* K2HgBr4 [P-6m2, #187]: ML-r2SCAN+rVV10 elastic constant (C11) 25 GPa
* La4ScPt [F-43m, #216]: ML-r²SCAN elastic constant (C11) 62 GPa
* Fe3Pt2Ge [Cmmm, #65]: ML-r²SCAN elastic constant (C11) 266 GPa
* SrMg2W [Cmcm, #63]: ML-r²SCAN elastic constant (C11) 73 GPa
* BaCuPd2F8 [P-1, #2]: ML-r²SCAN elastic constant (C11) 76 GPa
* PdS2O7 [P21/c, #14]: ML-r²SCAN elastic constant (C11) 64 GPa
* Li3NbGaBiS7 [P-43m, #215]: ML-r2SCAN+rVV10 and r2SCAN elastic constant (C11) 62 GPa
* BaSr2Ga12P2Au2 [C2]: ML-r²SCAN elastic constant (C11) 102 GPa